# Learned estimates of DFT results for materials that may not exist (not simulated directly)

With ML-r2SCAN, we obtain for Sc2Pd3BeIn2 in P3m1 a bare Drude plasma energy of 4.5 eV.

With ML-r2SCAN+rVV10, we obtain for TaSnTe2 in Cmcm a bare Drude plasma energy of 3.3 eV.

With ML-r2SCAN, we obtain for Y4Au2CN in P-3m1 a bare Drude plasma energy of 3.0 eV.

With ML-r2SCAN, we obtain for SrCa4LaIr9Ru9 in Imm2 a bare Drude plasma energy of 3.3 eV.

With ML-r2SCAN, we obtain for Pd4CoZn in Cmmm a bare Drude plasma energy of 5.3 eV.

With ML-r2SCAN, we obtain for Hf2AlGe3Ir2Rh in Cmcm a bare Drude plasma energy of 3.4 eV.

With ML-r2SCAN, we obtain for CoAuBi in P63/mmc a bare Drude plasma energy of 4.1 eV.

With ML-r2SCAN, we obtain for Zr3Ta in Pmm2 a bare Drude plasma energy of 4.2 eV.

With ML-r2SCAN, we obtain for Pd3NiIr4 in Pmmm a bare Drude plasma energy of 5.7 eV.

Calculations on TmCu4Au in F-43m with ML-r2SCAN yield a bare Drude plasma energy of 3.9 eV.

With ML-r2SCAN, we obtain for La2Al4V2Cr in P21/c a bare Drude plasma energy of 1.9 eV.

Calculations on LaNbGe in Pnma with ML-r2SCAN yield a bare Drude plasma energy of 2.2 eV.

With ML-r2SCAN, we obtain for H32PtRh7Au40 in I4/mmm a bare Drude plasma energy of 4.3 eV.

Calculations on CuMnOs in Imma with ML-r2SCAN yield a bare Drude plasma energy of 3.7 eV.

Calculations on Sr4La15Sc2Te3 in Pmmm with ML-r2SCAN yield a bare Drude plasma energy of 1.8 eV.

With ML-r2SCAN, we obtain for SnMnCu4In2 in P4/mmm a bare Drude plasma energy of 6.3 eV.

Calculations on La3Sc3Ag2C2 in I4/mmm with ML-r2SCAN yield a bare Drude plasma energy of 2.5 eV.

With ML-r2SCAN, we obtain for Ba2Ga2Sn in C2/m a bare Drude plasma energy of 2.1 eV.

Calculations on Tm3Ge11Pt10N2 in Pnma with ML-r2SCAN yield a bare Drude plasma energy of 2.7 eV.

Calculations on Al4Cu16Ag2GePt in I4mm with ML-r2SCAN yield a bare Drude plasma energy of 6.1 eV.

Calculations on BaMgNi2Ge2 in P-3m1 with ML-r2SCAN yield a bare Drude plasma energy of 4.5 eV.

With ML-r2SCAN, we obtain for Sr2Ir2InSi in P4mm a bare Drude plasma energy of 3.2 eV.

With ML-r2SCAN, we obtain for YNiMg5 in P4/mmm a bare Drude plasma energy of 4.5 eV.

Calculations on Th3Sc3Mo10As14 in R-3m with ML-r2SCAN yield a bare Drude plasma energy of 1.9 eV.

Calculations on Ta3Zn3GeAs in C2 with ML-r2SCAN yield a bare Drude plasma energy of 2.7 eV.

Calculations on Pt2AuPd4 in C2/m with ML-r2SCAN yield a bare Drude plasma energy of 4.8 eV.

With ML-r2SCAN, we obtain for NbFe4Al in F-43m a bare Drude plasma energy of 2.9 eV.

Calculations on Sc3Au2Ru2 in Cmmm with ML-r2SCAN yield a bare Drude plasma energy of 4.5 eV.

With ML-r2SCAN, we obtain for La3Ir2As2 in Cmcm a bare Drude plasma energy of 2.2 eV.

Calculations on Sc5S8 in C2/m with ML-r2SCAN+rVV10 yield a bare Drude plasma energy of 1.8 eV.

Calculations on Y4Sb3 in P41212 with ML-r2SCAN+rVV10 yield a bare Drude plasma energy of 1.7 eV.

Calculations on Yb4Pt7Ga6 in Cm with ML-r2SCAN yield a bare Drude plasma energy of 2.3 eV.